A fitted model's guesses for real and hypothetical materials:

With ML-r2SCAN, we obtain for MnCoYBaO₅ [P4mm, tetragonal] a transverse sound speed of 3.48 km/s.
Calculations on GaBaGe [P6̄m2, hexagonal] with ML-r2SCAN yield a transverse sound speed of 2.60 km/s.
Calculations on Zn₂MoTi₅ [I4/mmm, tetragonal] with ML-r2SCAN yield a transverse sound speed of 2.80 km/s.
Calculations on Ca4Ga2Al [R-3m] with ML-r2SCAN yield a transverse sound speed of 2.81 km/s.
With ML-r2SCAN, we obtain for Ga₂Ni₂Mg [I4/mmm, tetragonal] a transverse sound speed of 2.20 km/s.
With ML-r2SCAN, we obtain for Cr₅TaMg₂N₆ [Pnma, orthorhombic] a transverse sound speed of 4.47 km/s.
With ML-r2SCAN, we obtain for Zn₃CuBa₂ [Fmmm, orthorhombic] a transverse sound speed of 1.31 km/s.
Calculations on Ga₂CuMgSc₄ [R3̄m, rhombohedral] with ML-r2SCAN yield a transverse sound speed of 3.22 km/s.
Calculations on PdNa₂F₆ [Fm3̄m, cubic] with ML-r2SCAN yield a transverse sound speed of 2.07 km/s.
Calculations on Pt₂Sc₂Ca [I4/mmm, tetragonal] with ML-r2SCAN yield a transverse sound speed of 1.73 km/s.
Calculations on MgLa₅S₆ [C2/m, monoclinic] with ML-r2SCAN yield a transverse sound speed of 2.75 km/s.
With ML-r2SCAN, we obtain for Sc4Ti2Au2O13 [Cmc21] a transverse sound speed of 3.17 km/s.